formula  symmetry  system  theory  remark  (+/0) defect level below the bottom of the conduction band [eV]
tetragonal CuInSiS₄  I4̄, tetragonal  barium incorporated on the indium sublattice (Ba_In)  ML-hybrid DFT (HSE06)  further charges may be stable  2.4
Zn2TeSe  P3m1  Ta on Zn's site  ML-r2SCAN+rVV10 with HSE06 band edges  further charges may be stable  0.3
Ba3SbN  P63/mmc  La on Ba's site  ML-r2SCAN+rVV10 with HSE06 band edges  further charges may be stable  0.0
tetragonal CaWS₄  P4/nbm, tetragonal  sulfur monovacancy (V_S)  ML-hybrid DFT (HSE06)  further charges may be stable  0.8
triclinic RbZn₂(HPO₄)(PO₄)  P1̄, triclinic  fluorine incorporated on the oxygen sublattice (F_O)  ML-hybrid DFT (HSE06)  further charges may be stable  2.1
rhombohedral ScSiSe₃  R3̄, rhombohedral  arsenic incorporated on the selenium sublattice (As_Se)  ML-hybrid DFT (HSE06)  further charges may be stable  1.4
TbBi2O4I  P4/mmm  Pb on Bi's site  ML-DD-RSH-CAM  further charges may be stable; 4f levels left out  2.1
cubic Sn₃N₄  Fd3̄m, cubic  tin monovacancy (V_Sn)  ML-r2SCAN with HSE06 band edges  further charges may be stable  0.2
trigonal CsSb(PO₄)₂  P3̄, trigonal  nitrogen incorporated on the oxygen sublattice (N_O)  ML-r2SCAN with HSE06 band edges  further charges may be stable  4.7
tetragonal InO  I4/mmm, tetragonal  hydrogen interstitial (Hᵢ)  ML-hybrid DFT (HSE06)  further charges may be stable  0.0
monoclinic Li₅BrO₆  C2/m, monoclinic  oxygen self-interstitial (Oᵢ)  ML-hybrid DFT (HSE06)  further charges may be stable  2.2
CuAsO4  C2/m  interstitial H  ML-hybrid DFT (HSE06)  further charges may be stable  0.8
tetragonal ZnSnP₂  I4̄2d, tetragonal  phosphorus antisite on the zinc site (P_Zn)  ML-hybrid DFT (HSE06)  further charges may be stable  0.6
natrotantite (Na₂Ta₄O₁₁)  -  tungsten incorporated on the tantalum sublattice (W_Ta)  ML-hybrid DFT (HSE06)  further charges may be stable  1.2
monoclinic Pt₂SnSiSe₂  P2₁, monoclinic  selenium antisite on the silicon site (Se_Si)  ML-r2SCAN+rVV10 with HSE06 band edges  further charges may be stable  0.3
orthorhombic TiSn₃O₈  Immm, orthorhombic  nitrogen incorporated on the tin sublattice (N_Sn)  ML-hybrid DFT (HSE06)  further charges may be stable  2.4
Zn3TeS2  Cc  Te on Zn's site  ML-hybrid DFT (HSE06)  further charges may be stable  1.6
cubic Ag₃AuSeS  I2₁3, cubic  hydrogen interstitial (Hᵢ)  ML-r2SCAN with HSE06 band edges  further charges may be stable  0.0
orthorhombic Mg₂SiO₄  Pnma, orthorhombic  nickel incorporated on the magnesium sublattice (Ni_Mg)  ML-hybrid DFT (HSE06)  further charges may be stable  5.4
LaNbO4  I41/a  W on Nb's site  ML-hybrid DFT (HSE06)  further charges may be stable  1.5
monoclinic Al₂₁In₇Fe₄N₃₂  Cm, monoclinic  nitrogen antisite on the iron site (N_Fe)  ML-hybrid DFT (HSE06)  further charges may be stable  1.6
GeSe  Pnma  Sb on Ge's site  ML-hybrid DFT (HSE06)  further charges may be stable  0.1
tetragonal ZnAl₂SnAs₄  I4̄, tetragonal  manganese incorporated on the zinc sublattice (Mn_Zn)  ML-hybrid DFT (HSE06)  further charges may be stable  1.8
cubic RuTe₂  Pa3̄, cubic  iodine incorporated on the tellurium sublattice (I_Te)  ML-r2SCAN with HSE06 band edges  further charges may be stable  0.0